{"formula": "La8SiNi5Au2(0 1 1) surface", "sg": "P2/c, no. 13", "xc": "ML-r²SCAN", "work function [eV]": 2.6}
{"formula": "V4Mo3Y(2 1 3) surface", "sg": "I4/mmm, no. 139", "xc": "ML-r²SCAN", "work function [eV]": 3.5}
{"formula": "W5B2C4(10-12) surface", "sg": "P6_3/mmc, no. 194", "xc": "ML-r²SCAN", "work function [eV]": 4.8}
{"formula": "ThMo2Sn(1 1 0) surface", "sg": "Fm-3m, no. 225", "xc": "ML-r²SCAN", "work function [eV]": 3.4}
{"formula": "Ag3Ni(PO4)2(2 0 -1) surface", "sg": "C2/m, no. 12", "xc": "ML-r²SCAN", "work function [eV]": 6.2}
{"formula": "Hf10O9", "sg": "C2/c", "case": "(201) surface", "xc": "ML-r²SCAN", "work function [eV]": 3.2}
{"formula": "Zr2FeB2W", "sg": "I4/mmm", "case": "(001) surface", "xc": "ML-r²SCAN", "work function [eV]": 3.6}
{"formula": "AuBi(21-30) surface", "sg": "P6_3/mmc, no. 194", "xc": "ML-r²SCAN", "work function [eV]": 4.3}
{"formula": "Ca2Eu2Lu2N(0 0 1) surface", "sg": "I4_1/amd, no. 141", "xc": "ML-r²SCAN", "work function [eV]": 2.7}
{"formula": "Mg3ZrZn10Ag4(11-20) surface", "sg": "P3m1, no. 156", "xc": "ML-r²SCAN", "work function [eV]": 4.2}
{"formula": "Ir3Cu", "sg": "Pnma", "case": "(100) surface", "xc": "ML-r²SCAN", "work function [eV]": 5.1}
{"formula": "Hf6Al3Ge7Te2", "sg": "I-4m2", "case": "(100) surface", "xc": "ML-r2SCAN+rVV10", "work function [eV]": 4.4}
{"formula": "MgMoPt6(1 5 1) surface", "sg": "Cmmm, no. 65", "xc": "ML-r²SCAN", "work function [eV]": 5.0}
{"formula": "Gd5IrTe4(3 1 0) surface", "sg": "I4/m, no. 87", "xc": "ML-r²SCAN", "work function [eV]": 3.2}
{"formula": "ordered AuAl0.5Ga0.5(1 1 -2) surface", "sg": "P2_1/m, no. 11", "xc": "ML-r²SCAN", "work function [eV]": 4.5}
{"formula": "Ca6Cu2Sn(0 1 5) surface", "sg": "Immm, no. 71", "xc": "ML-r²SCAN", "work function [eV]": 2.9}
{"formula": "Th6N3S2(1 0 -1) surface", "sg": "C2/m, no. 12", "xc": "ML-r²SCAN", "work function [eV]": 2.4}
{"formula": "BaGdO(1 0 0) surface", "sg": "P2_1/m, no. 11", "xc": "ML-r²SCAN", "work function [eV]": 2.5}
{"formula": "Er3SiN2", "sg": "P63/mmc", "case": "(21-30) surface", "xc": "ML-LDA", "work function [eV]": 2.8}
{"formula": "Mg2Ag3Ga4(0 0 1) surface", "sg": "C2/m, no. 12", "xc": "ML-r²SCAN", "work function [eV]": 4.2}
{"formula": "LiPa2Ni8Sn(2 1 0) surface", "sg": "Fm-3m, no. 225", "xc": "ML-r²SCAN", "work function [eV]": 3.8}
{"formula": "LaMgGe", "sg": "Pmmm", "case": "(100) surface", "xc": "ML-r²SCAN", "work function [eV]": 3.0}
{"formula": "Sc3InV", "sg": "Pm-3m", "case": "(110) surface", "xc": "ML-r²SCAN", "work function [eV]": 3.5}
{"formula": "YZnIn5(1 1 3) surface", "sg": "P4/mmm, no. 123", "xc": "ML-r²SCAN", "work function [eV]": 4.0}